Formula & Space group & Functional & ε$_∞$ \\
\hline
cubic Ca$_3$ScAlSb$_4$ & P$\bar{4}$3n & ML-r2SCAN meta-GGA & 10.9 \\